{"compound": "Br2I4NaU", "space_group": "C2", "method": "ML-r2SCAN+U shifted to the HSE06 gap", "refractive index at 589 nm": 2.39}
{"compound": "Pm-3m TbHg(111) on Pbca ZnAs(010)", "method": "ML-r2SCAN+rVV10", "interface dipole [eV]": -1.42}
{"compound": "SrYMnCN", "space_group": "F-43m", "method": "ML-r2SCAN+rVV10", "states at Fermi level [per eV per atom]": 0.262}
{"compound": "Gd3SO7", "space_group": "Pnma", "method": "ML-r2SCAN+U shifted to the HSE06 gap", "refractive index at 589 nm (along c)": 1.99}
{"compound": "Ba2GaHO14P4", "space_group": "P-1", "method": "ML-r2SCAN shifted to the HSE06 gap", "estimated onset above band gap [eV]": 0.750}
{"compound": "Ca5ScTe6", "space_group": "C2/m", "method": "ML-r2SCAN+rVV10", "density [g/cm³]": 4.59}
{"compound": "CuNdO3", "space_group": "Pnma", "system": "absolute temperature 300 K", "method": "ML-r2SCAN", "heat capacity weighted anharmonic linewidth percent of frequency": 1.49}
{"compound": "Cs3Li2ScF8", "space_group": "Pm", "method": "ML-r2SCAN shifted to the HSE06 gap", "onset of direct absorption at 10 per μm [eV]": 9.44}
{"compound": "Ca4IrLa", "space_group": "I4/m", "method": "ML-r2SCAN", "reflectance (550 nm) [%]": 54.4}
{"compound": "La4SbSeTe2", "space_group": "P2/m", "method": "ML-r2SCAN+rVV10", "permittivity at 633 nm (ε2)": 3.1}
{"compound": "Ga5Mn17N9Ti3", "space_group": "Cm", "method": "ML-r2SCAN", "elastic constant (C12) [GPa]": 54}
{"compound": "Au2CoY4", "space_group": "C2/m", "method": "ML-r2SCAN", "interband ε2 (0.75 eV)": 45.9}